Machine-learning estimates, not calculations

4H-SiC, nearest-neighbour pair of interstitial Mn and substitutional B on the Si site; ML-HSE06 (remark: shallow levels aren't counted); depth of the +2/+1 level below the CBM: 2.57 eV
MgO in Fm-3m, nearest-neighbour configuration of a single Ge atom replacing Mg and Ca occupying one Mg site; ML-predicted HSE06 (remark: shallow levels aren't counted); +2/0 thermodynamic level below the CBM: 2.3 eV
corundum (Al2O3), single Fe atom replacing Al and Sc substituting for Al side by side; ML-estimated HSE06 (remark: shallow levels aren't counted); +1/0 level below the conduction band minimum: 6.9 eV
CuAu-I ordered InGaAs2 in P-4m2, La atom occupying an In site paired with a Zn atom occupying a Ga site, an ordered alloy; surrogate HSE06 (remark: shallow levels aren't counted); E_C − ε(0/-1): 0.55 eV
bulk hexagonal BN, nearest-neighbor pair of Na on the B site and substitutional Br on the N sublattice; surrogate HSE06 (remark: shallow levels aren't counted); +1/0 transition level relative to the CBM (downward): 3.16 eV
silicon, Ag_Si substitutional defect immediately neighbouring a single Si vacancy; ML-predicted HSE06 (remark: shallow levels aren't counted); -1/-2 transition level relative to the CBM (downward): 0.04 eV